Rough figures, taken from calculations and perturbed at random

Q: What does approximate HSE06 give for C on N's site in hexagonal GaN?
A: The 0/-1 level, VBM-referenced is 0.86 eV.

Q: What does approximate HSE06 give for a single Ca atom replacing Al as a nearest neighbour of substitutional Zn on the Al site in wurtzite AlN?
A: The thermodynamic 0/-1 level above the valence band is 0.62 eV.

Task: estimate the approximate HSE06 result for S on O's site next to a vacancy of O in m-HfO2 (remark: a level of S_O–v_O may be missing).
Answer: +1/0 ionization level above the VBM 4.74 eV

Task: estimate the approximate HSE06 result for substitutional B on the Ge site adjacent to a vacant Si site in SiGe, ordered as zinc blende (the real alloy is random).
Answer: transition level above valence band (-1/-2) 1 eV

Q: What does approximate HSE06 give for C on Al's site in α-Al2O3 (remark: the host may rearrange around C_Al(-3))?
A: The location of ε(-1/-3) above the valence band edge is 6.1 eV.

Q: What does approximate HSE06 give for the nearest-neighbour pair of substitutional C on the O site and the F_i defect in baddeleyite (ZrO2) (remark: C_O–F_i(0) can rearrange into a lower defect; the host may rearrange around C_O–F_i(0); C_O–F_i(-1) can rearrange into a lower defect; the host may rearrange around C_O–F_i(-1); C_O–F_i can rearrange into a lower defect)?
A: The 0/-1 charge-state transition energy above the VBM is 3.16 eV.

Q: What does approximate HSE06 give for the Cl_C-Ga_Si complex in 4H-SiC?
A: The thermodynamic charge transition level (+1/0) from the valence band is 2.49 eV.

Q: What does approximate HSE06 give for germanium in place of one silicon atom next to an extra, interstitial oxygen atom in α-quartz SiO2?
A: The 0/-1 thermodynamic level (from VBM) is 3.75 eV.

Task: estimate the approximate HSE06 result for the N-on-O substitution immediately neighbouring Mg occupying one In site in c-In2O3 (remark: the host may rearrange around Mg_In–N_O(+4)).
Answer: thermodynamic +4/+2 level above the valence band 0.5 eV

Q: What does approximate HSE06 give for N on O's site next to P on Si's site in hafnon (HfSiO4)?
A: The thermodynamic +2/+1 level above the valence band is 0.94 eV.

Task: estimate the approximate HSE06 result for Zn on the Si sublattice adjacent to Ga occupying one Si site in diamond cubic Si.
Answer: 0/-1 level, VBM-referenced 0.77 eV

Q: What does approximate HSE06 give for the Sr_Hf-V_O complex in HfZrO4 (Pc) (an ordered alloy)?
A: The energy of the -1/-2 transition above the valence band top is 4.94 eV.